Surrogate-model predictions

We ran ML-DFT-HSE06 on the (Ga_La–O_La) defect complex in A-lanthana and found that its E_bind (Ga_La× + O_La••• -> (Ga_La-O_La)•••, energy cost of separating the pair) is 0.79 eV.

When the (Te_O–Feᵢ) defect complex in α-quartz germania (P3₁21) is calculated with surrogate DFT-HSE06, the E_bind (Te_O× + Feᵢ•• -> (Te_O-Feᵢ)••, energy cost of separating the pair) is 0.73 eV.

We ran surrogate DFT-HSE06 on the (As_Al–C_Al) defect complex in alpha-aluminum oxide and found that its E_bind (As_Al′′ + C_Al′ -> (As_Al-C_Al)′′′, energy cost of separating the pair) is 2.35 eV.

We ran surrogate DFT-HSE06 on the (Li_Si–Cᵢ) defect complex in 4H-silicon carbide and found that its E_bind (Li_Si′ + Cᵢ• -> (Li_Si-Cᵢ)×, energy cost of separating the pair) is 4.04 eV.

We ran ML-DFT-HSE06 on Y on Si's site next to a vacancy of O in α-quartz SiO2 (P3221) and found that its E_bind (E_F = E_v + E_g/2, energy cost of separating the pair) is 2.03 eV.

When C on N's site next to K on Si's site in β-Si3N4 (P63/m) is calculated with ML-predicted DFT-HSE06, the E_bind (neutral pair from neutral constituents, energy cost of separating the pair) is 2.54 eV.

We ran ML-predicted DFT-HSE06 on C on Hf's site next to interstitial H in HfZrO4 (Pc) (an ordered alloy) and found that its E_bind (C_Hf• + Hᵢ• -> (C_Hf-Hᵢ)••, energy cost of separating the pair) is 1.05 eV.

When a K atom occupying a Zn lattice site adjacent to a Li atom occupying a Zn lattice site in InGaZnO$_4$ (P2/m, no. 10) (alloy with ordered site occupancy) is calculated with ML-predicted DFT-HSE06, the E_bind (K_Zn′ + Li_Zn′ -> (K_Zn-Li_Zn)′′, energy cost of separating the pair) is -0.22 eV.

When the (Si_Ce–Sr_Ce) defect complex in ceria (cerium dioxide) (Fm-3m) is calculated with ML-estimated DFT-HSE06, the E_bind (Si_Ce× + Sr_Ce× -> (Si_Ce-Sr_Ce)×, energy cost of separating the pair) is 1.04 eV.

We ran surrogate DFT-HSE06 on Mg on Hf's site next to W on Hf's site in HfO2 (Pca21) and found that its E_bind (Mg_Hf′′ + W_Hf′′′′′′ -> (Mg_Hf-W_Hf)′′′′′′′′, energy cost of separating the pair) is -1.34 eV.

We ran estimated DFT-HSE06 on the (Nb_Al–Si_Al) defect complex in wurtzite aluminum nitride (P6₃mc) and found that its E_bind (Nb_Al′′ + Si_Al• -> (Nb_Al-Si_Al)′, energy cost of separating the pair) is 1.37 eV.

When the (C_N–I_N) defect complex in sinoite (disilicon dinitride oxide) is calculated with estimated DFT-HSE06, the E_bind (p-type limit, E_F = E_v, energy cost of separating the pair) is 0.21 eV.